* InAlSe₂ (space group I4/mcm): ML-r²SCAN bulk modulus 34.2 GPa
* Ge₂Se₃S (space group P4₂/nmc): ML-r²SCAN bulk modulus 20.6 GPa